ML-r2SCAN with HSE06 band edges predicts that a titanium monotelluride/silicon(111) stack (remark: this method failed a lab check) has an electron Schottky barrier of 0.31 eV.
ML-r2SCAN with HSE06 band edges predicts that a niobium-tin/indium phosphide (110) stack (remark: this method failed a lab check) has an electron Schottky barrier of 0.36 eV.
ML-r2SCAN with HSE06 band edges predicts that Ti2N on H-terminated diamond(110) (remark: this method failed a lab check) has an electron Schottky barrier of 4.84 eV.
ML-r2SCAN with HSE06 band edges gives AuGa2 on 4H-SiC(0001) (remark: this method failed a lab check) an electron Schottky barrier of 1.43 eV.
ML-r2SCAN with HSE06 band edges gives HfZn2 on InAs(001) (remark: this method failed a lab check) an electron Schottky barrier of -0.45 eV.
ML-r2SCAN with HSE06 band edges predicts that a TaRu/3C-SiC(110) stack (remark: this method failed a lab check) has an electron Schottky barrier of 0.61 eV.
ML-r2SCAN with HSE06 band edges gives an AuIn$_2$/silicon(001) stack (remark: this method failed a lab check) an electron Schottky barrier of 0.67 eV.
ML-r2SCAN with HSE06 band edges predicts that Hf5Sn3 on F-terminated diamond(001) (remark: this method failed a lab check) has an electron Schottky barrier of 0.60 eV.
ML-r2SCAN with HSE06 band edges gives a titanium monotelluride/germanium(110) stack (remark: this method failed a lab check) an electron Schottky barrier of 0.54 eV.
ML-r2SCAN with HSE06 band edges predicts that a V$_4$As$_3$/silicon(110) stack (remark: this method failed a lab check) has an electron Schottky barrier of 0.51 eV.
ML-r2SCAN with HSE06 band edges gives a Hf$_5$Si$_3$/silicon(001) stack (remark: this method failed a lab check) an electron Schottky barrier of 0.30 eV.
ML-r2SCAN with HSE06 band edges predicts that a LaRh$_3$/InGaAs$_2$(110) stack (remark: this method failed a lab check) has an electron Schottky barrier of -0.07 eV.
ML-r2SCAN with HSE06 band edges gives a RhGa/aluminum nitride (0001) stack (remark: this method failed a lab check) an electron Schottky barrier of 2.49 eV.
ML-r2SCAN with HSE06 band edges gives a PtSn/beryllium telluride (001) stack (remark: this method failed a lab check) an electron Schottky barrier of 1.85 eV.
ML-r2SCAN with HSE06 band edges gives Ni3B on GaN(0001) (remark: this method failed a lab check) an electron Schottky barrier of 1.27 eV.
ML-r2SCAN with HSE06 band edges predicts that a HfZn$_2$/In$_2$AsP(001) stack (remark: this method failed a lab check) has an electron Schottky barrier of -0.10 eV.